Properties predicted by machine learning for possibly hypothetical materials (not calculations)

[ML-hybrid DFT (HSE06)] Cs₄Ag₂VAsS₈ (F222): estimated band gap = 2.37 eV
[ML-DFT (r2SCAN)] Rh, Ag as a dilute alloying solute: E_sol relative to the pure solute element = 1.13 eV